About these data: all values are estimated by a machine-learned model of the named method and are neither calculated nor measured. Some random noise has been added.

Turning to Ir(111) deposited over Al at a coverage of 0.69 ML on YTaO₄(010) (M′-fergusonite type) (remark: this method failed a lab check: a work of adhesion's change between two substrates), the ML-r2SCAN+rVV10 relaxed adhesion energy (work per area to split the interface, minimized over which surface keeps the impurity) amounts to about 1.3 J m⁻².
Note on Pt(001) on Li-terminated LiAlO₂(101) (γ-LiAlO2 type) with an amount of O equivalent to 0.38 ML trapped beneath the film (remark: this method failed a lab check: a work of adhesion's change between two substrates): separation energy per unit area (after relaxation, impurity kept on the side that minimizes the energy) with ML-r2SCAN+rVV10 is 0.9 J m⁻².
For the Cd(0001)-on-Al-terminated AlB₂(0001) (aluminium diboride type) interface carrying 0.57 ML of B (remark: not checked against measurements), we find the ML-r²SCAN relaxed interfacial work of separation to be 0.6 J m⁻².
This section concerns the Ca(001)/ScB₂(101̄1) (aluminium diboride type) boundary decorated with 2.4e14 atoms/cm² of O (remark: not checked against measurements), whose work of separation after relaxation in ML-r²SCAN is 1.7 J m⁻².
ML-r2SCAN+rVV10 | TaN-terminated TaN(0001) (ε-TaN structure) coated with Na(110), with Ti impurities at 1.2e15 cm⁻² at the boundary (remark: this method has passed no lab check, and failed one on pairs that react) | interfacial work of separation | about 1.5 J m⁻²
ML-r²SCAN | the TiN(001)/Ta₂C(011̄1) (anti-CdI2 type) stack with O at an areal density of 10.5 nm^-2 between the layers (remark: not checked against measurements) | separation energy per unit area (after relaxation, impurity kept on the side that minimizes the energy) | about 1.2 J m⁻²
[ML-r2SCAN+rVV10] The separation energy per unit area (after relaxation, impurity kept on the side that minimizes the energy) for an overlayer of Be(0001) on KBr(110) (rock salt type) with 5.5 atoms of S per square nanometre at the buried interface (remark: this method failed a lab check: a work of adhesion's change between two substrates) is about 0.4 J m⁻².
With the ML-r2SCAN+rVV10 functional, the relaxed interfacial work of separation for an overlayer of Cu(111) on SrO-terminated SrTiO₃(001) (cubic perovskite type) with Cl at 0.13 monolayer coverage at the buried interface (remark: this method failed a lab check: a work of adhesion's change between two substrates) works out to 0.68 J m⁻².
When the Ag(111)/Ti-terminated Ti₅Si₃(0001) (Mn5Si3 type) stack with F at 6.3 atoms per nm² between the layers (remark: this method has passed no lab check, and failed one on pairs that react) is treated with ML-r2SCAN+rVV10, the relaxed film-substrate work of separation is 1.12 J m⁻².
If ML-r²SCAN is used for an overlayer of Pt(001) on SrMoO₄(112) (scheelite type) with 6.5 atoms of H per square nanometre at the buried interface (remark: not checked against measurements), the resulting work of separation (relaxed separated slabs minus the joined interface, per unit area, with the impurity on its preferred side) is about 0.4 J m⁻².
For reference, the ML-r²SCAN work of separation for the interface between Au(001) and TiN(001) (rock salt type) containing 10.0 B atoms per square nanometre (remark: not checked against measurements) is 1.15 J m⁻².
With exchange and correlation described by ML-r2SCAN+rVV10, the interfacial work of separation for Ir(001) on Pd₂Si(101̄1) (Fe2P type) with 9.4 Si atoms per square nanometre between them (remark: this method has passed no lab check, and failed one on pairs that react) is about 2.78 J m⁻².
Our ML-r2SCAN+rVV10 estimate of the relaxed work of adhesion for a film of TiN(001) on Si₂N₂O(110) (sinoite type) with 9.5 atoms/nm² of C at the interface (remark: this method failed its lab check) is 1.21 J m⁻².
If ML-r²SCAN is used for Ta(110) deposited over 4.5e14 C atoms per square centimetre on HfO₂(101) (tetragonal zirconia structure) (remark: not checked against measurements), the resulting relaxed work of adhesion is 1.2 J m⁻².
For the Re(0001)/Pb-terminated PbTiO₃(100) (tetragonal perovskite type) stack with S impurities at 7.7e14 cm⁻² between the layers (remark: this method failed a lab check: a work of adhesion's change between two substrates), the separation energy per unit area (after relaxation, impurity kept on the side that minimizes the energy) expected from ML-r2SCAN+rVV10 is 0.36 J m⁻².
